Machine-learning estimates for materials that may not exist (not first-principles results).

* amorphous Ge58Nb29Y13 oxide: ML-r²SCAN+rVV10 (remark: a learned potential made the glass) per-atom formation energy -2.33 eV/atom
* Bi(0001)/NaTaO3(120) (orthorhombic perovskite structure) interface: ML-r²SCAN+rVV10 with HSE06 band edges ΦBn 0.19 eV
* triclinic CsH4NbO5 [P-1]: ML-G0W0 with spin-orbit coupling predicted band gap Eg 7.07 eV
* amorphous Te66Mo24Al10 oxide: ML-r2SCAN (remark: a learned potential made the glass) εs 19.7
* non-crystalline lanthanum aluminum silicon zinc oxide (La0.49Al0.28Si0.17Zn0.06O1.555): ML-r2SCAN (remark: a learned potential made the glass) εs 16.1
* orthorhombic As2Sr2Zn [Ibam]: ML-r2SCAN effective mass of holes 0.61 m_e
* amorphous Si53B47 oxynitride with 28% N: ML-r²SCAN with HSE06's shift (remark: a learned potential made the glass; this method failed a lab check) predicted Eg (Tauc) 5.48 eV
* In(101)/MgF2(100) (rutile structure) interface: ML-r²SCAN+rVV10 with HSE06 band edges ΦBn 1.94 eV